Estimated by a model fitted to DFT

With ML-r2SCAN+rVV10, we obtain for the Cr(110)/RuB2(110) (ruthenium diboride type) interface (remark: this method has passed no lab check, and failed one on pairs that react) a work of separation of 4.8 J/m². With ML-r2SCAN+rVV10, we obtain for the cubic TiRu(110)/trigonal Te(10-10) interface (remark: this method failed a lab check: work of separation) a work of separation of 2.6 J/m².